Machine-learning estimates, not calculations

## cubic LaSn₃(111)/trigonal AgScSe₂(101̄0) junction
estimated r2SCAN+rVV10 results
remark: this method failed a lab check: work of separation
work of separation: 0.97 J/m2

## orthorhombic LaYO₃(001)/rhombohedral NaLuS₂(101̄4) junction
estimated r2SCAN+rVV10 results
work of separation: 1.13 J/m2

## cubic RbI(100)/orthorhombic GeSe(001) junction
estimated r2SCAN+rVV10 results
work of separation: 0.24 J/m2

## CsCl-type TiRe(111)/cubic Nb₃Sn(111) junction
estimated r2SCAN+rVV10 results
work of separation: 6.29 J/m2

## Rh(111) on Y-ended YB2(0001) (aluminium diboride structure)
estimated r2SCAN+rVV10 results
remark: this method has passed no lab check, and failed one on pairs that react
work of separation: 4.29 J/m2

## hexagonal Ti₂InN(0001)/cubic YB₁₂(111) junction
estimated r2SCAN+rVV10 results
work of separation: 8.48 J/m2

## I41/amd Sn(110) on P63/mmc SrIn2P2(0001)
estimated r2SCAN+rVV10 results
remark: this method failed a lab check: work of separation
work of separation: 1.5 J/m2

## hexagonal Cr₂AlC(0001)/chalcopyrite-type ZnSnSb₂(110) junction
estimated r2SCAN+rVV10 results
remark: this method failed a lab check: work of separation
work of separation: 2.74 J/m2